ML estimates for real and hypothetical materials (not simulated directly)

- strontium selenide (100)/arsenic telluride (100): ML-r²SCAN+rVV10 with HSE06 band edges band offset VBM(SrSe) − VBM(As2Te3) -0.2 eV
- Ga2AsP(100) [zincblende (110)]/SrN2O6(100): ML-r²SCAN+rVV10 with HSE06 band edges band offset VBM(Ga2AsP) − VBM(SrN2O6) 4.5 eV
- indium nitride (10-10)/antimony telluride (0001), lattice match 2: ML-r²SCAN+rVV10 with HSE06 band edges band offset VBM(InN) − VBM(Sb2Te3) -1.0 eV
- P4/nmm LaSF(001) on P63/mmc InSe(0001): ML-r²SCAN+rVV10 with HSE06 band edges band offset VBM(LaSF) − VBM(InSe) -1.2 eV
- P-43m Cu3VSe4(110) on F-43m InP(110): ML-r²SCAN+rVV10 with HSE06 band edges band offset VBM(Cu3VSe4) − VBM(InP) 0.3 eV
- bismuth dioxide (11-1)/Bi2TeSe2(0001) (R3m): ML-r²SCAN+rVV10 with HSE06 band edges band offset VBM(BiO2) − VBM(Bi2TeSe2) -1.3 eV
- arsenic telluride (100)/magnesium fluoride (110): ML-r²SCAN+rVV10 with HSE06 band edges band offset VBM(As2Te3) − VBM(MgF2) 6.3 eV
- lanthanum scandate (100)/antimony selenide (100): ML-r²SCAN+rVV10 with HSE06 band edges band offset VBM(LaScO3) − VBM(Sb2Se3) -1.8 eV
- lithium bromide (100)/tetragonal lead titanate (100): ML-r²SCAN+rVV10 with HSE06 band edges band offset VBM(LiBr) − VBM(PbTiO3) 0.0 eV
- SrCuAs(10-10)/titanium nickel tin (110): ML-r²SCAN+rVV10 with HSE06 band edges band offset VBM(SrCuAs) − VBM(TiNiSn) 0.5 eV
- indium antimonide (110)/SrMg2Sb2(10-11): ML-r²SCAN+rVV10 with HSE06 band edges band offset VBM(InSb) − VBM(SrMg2Sb2) 0.1 eV
- cadmium telluride (110)/zinc orthostannate (100) [spinel (110)], lattice match 2: ML-r²SCAN+rVV10 with HSE06 band edges band offset VBM(CdTe) − VBM(Zn2SnO4) 1.9 eV
- CaAgAs(10-10)/tin dioxide (110), lattice match 2: ML-r²SCAN+rVV10 with HSE06 band edges band offset VBM(CaAgAs) − VBM(SnO2) 3.6 eV
- lanthanum disilicate (011)/tungsten diselenide (0001): ML-r²SCAN+rVV10 with HSE06 band edges band offset VBM(La2Si2O7) − VBM(WSe2) -0.7 eV
- R-3m AgScO2(01-12) on P63/mmc YSF(0001): ML-r²SCAN+rVV10 with HSE06 band edges band offset VBM(AgScO2) − VBM(YSF) 0.0 eV
- AlGaAs2(112) [zincblende (110)]/lead selenide (110): ML-r²SCAN+rVV10 with HSE06 band edges band offset VBM(AlGaAs2) − VBM(PbSe) 0.1 eV